crystal	space group	functional	result
MoTaW6	P4/mmm	ML-DFT (r2SCAN)	spin polarisation at Fermi level 2 %
Li3Mg8Pt4Sn2	R-3m	ML-DFT (r2SCAN)	cohesive energy 3.44 eV/atom
Au2BaIn5	Immm	ML-DFT (r2SCAN)	density 8.94 g/cm³
Lu8MgHg3Te4Se12	Fd-3m	ML-DFT (r2SCAN)	estimated least direct gap 0.65 eV